A fitted model's guesses

When a SrTixGe1−xO3 (x = 0.75)/AgTaO3 heterostructure on a (001) Sr0.5Pb0.5Hf0.5Sn0.5O3 substrate is calculated with an ML model of a dielectric-dependent hybrid+SOC (remark: this method failed a lab check), the conduction band offset E_c(AgTaO3) − E_c(SrTi0.75Ge0.25O3) is 0.1 eV.
When Fddd TiSi2(010) covered by Pnma PtSi(101) is calculated with ML-r2SCAN+rVV10 (remark: this method failed a lab check), the ideal work of separation is 2.9 J m⁻².
We ran ML-r2SCAN+U on BaCoGe2O6 (C2/c) and found that its effective mass of a hole (m*_h) is 13 mₑ.
When Sr2PdBe (R3m) is calculated with ML-r2SCAN, quasi-harmonic to first order, the α_V/3 at 300 K (r2SCAN) is 16 ppm/K.